Machine-learning estimates, not calculations

At the ML-predicted r2SCAN+rVV10 level, Rh(111) on WC-ended W2C(110) (ζ-Fe2N structure) (remark: this method has passed no lab check, and failed one on pairs that react) shows a work of separation of 4.78 J/m².
According to ML-predicted r2SCAN+rVV10, P3121 GeO2(10-10) on Fm-3m Rb2Se(111) has a work of separation of 0.9 J/m².
At the ML-predicted r2SCAN+rVV10 level, Pnma GdGaO3(100) on Fm-3m CeO2(110) shows a work of separation of 1.89 J/m².
At the ML-predicted r2SCAN+rVV10 level, tetragonal Zr3Te(110) covered by fcc Al(110) shows a work of separation of 3.86 J/m².
At the ML-predicted r2SCAN+rVV10 level, a Mg(0001) coating on corundum-structured Ga2O3(0001) (remark: this method failed a lab check: a work of adhesion's change between two substrates) shows a work of separation of 1.86 J/m².
According to ML-predicted r2SCAN+rVV10, hexagonal Ti(10-10) covered by tetragonal MnPd(001) has a work of separation of 4.35 J/m².
At the ML-predicted r2SCAN+rVV10 level, TiO2(100) [P42/mnm] covered by trigonal BiPO4(10-10) shows a work of separation of 0.83 J/m².
At the ML-predicted r2SCAN+rVV10 level, rhombohedral Sb2Te2Se(0001) covered by orthorhombic Si2N2O(100) shows a work of separation of 0.73 J/m².
At the ML-predicted r2SCAN+rVV10 level, P4/mmm Ca3BN3(110) on R-3c NaNO3(10-14) shows a work of separation of 0.71 J/m².
At the ML-predicted r2SCAN+rVV10 level, L21 Co2FeAl(100) covered by tetragonal Zr3Ge(100) shows a work of separation of 4.26 J/m².
According to ML-predicted r2SCAN+rVV10, trigonal ZrS2(0001) covered by rhombohedral Ca2AsI(0001) has a work of separation of 0.17 J/m².
According to ML-predicted r2SCAN+rVV10, cubic LaN(100) covered by hexagonal Ti2InN(0001) (remark: this method failed a lab check: work of separation) has a work of separation of 2.34 J/m².
At the ML-predicted r2SCAN+rVV10 level, hexagonal LaCu2(10-10) covered by tetragonal Zr5Te4(110) shows a work of separation of 1.52 J/m².
According to ML-predicted r2SCAN+rVV10, cubic LaS(100) covered by C15 LuIr2(100) has a work of separation of 2.13 J/m².
At the ML-predicted r2SCAN+rVV10 level, antifluorite Rh2P(111) covered by AlB2-type YSi2(11-20) shows a work of separation of 2.8 J/m².
According to ML-predicted r2SCAN+rVV10, Pm-3m TmIn3(110) on P63/mmc Ti3SiC2(10-12) has a work of separation of 2.4 J/m².
At the ML-predicted r2SCAN+rVV10 level, cubic InP(100) covered by body-centered tetragonal In(101) (remark: this method failed a lab check: work of separation) shows a work of separation of 1.2 J/m².
At the ML-predicted r2SCAN+rVV10 level, tetragonal InGaAs2(100) [zincblende (110)] covered by orthorhombic Sr2Nb2O7(010) shows a work of separation of 0.8 J/m².
According to ML-predicted r2SCAN+rVV10, cubic Ir(100) covered by bcc Ta(100) has a work of separation of 6.1 J/m².
According to ML-predicted r2SCAN+rVV10, cubic TbNiSb(110) covered by tetragonal Ta5Si3(110) (remark: this method failed a lab check: work of separation) has a work of separation of 3.04 J/m².
According to ML-predicted r2SCAN+rVV10, Cc Cu2GeSe3(010) on F-43m TmNiSb(110) has a work of separation of 1.64 J/m².
According to ML-predicted r2SCAN+rVV10, a Re(0001) coating on SrMoO4(112) (remark: this method failed a lab check: a work of adhesion's change between two substrates) has a work of separation of 0.83 J/m².
According to ML-predicted r2SCAN+rVV10, PuBr3-type DyCl3(001) covered by C15 HfMo2(100) (remark: this method failed a lab check: work of separation) has a work of separation of 1.31 J/m².
At the ML-predicted r2SCAN+rVV10 level, anti-Ruddlesden–Popper Ca4Bi2O(001) covered by orthorhombic AuSn4(010) (remark: this method failed a lab check: work of separation) shows a work of separation of 0.83 J/m².